crystal & space group & case & functional & isotopically pure lattice thermal conductivity [W/(m K)] \\
\hline
rhombohedral KFe$_3$CuBr$_8$F$_3$ & No. 160 & at a temperature of 300 K & ML-r2SCAN+rVV10 & 0.82 \\
Zn2FeSbO6 & P21/m & at 300 K & ML-r2SCAN+U & 5.3 \\